melt-quenched amorphous Sn₃₂W₆₈ | ML-r²SCAN (remark: a learned potential made the glass) | mass per unit volume 14.38 g cm⁻³
glassy B₅₉Co₁₄Fe₁₇Ta₁₀ | ML-r²SCAN (remark: a learned potential made the glass) | mass per unit volume 8.33 g cm⁻³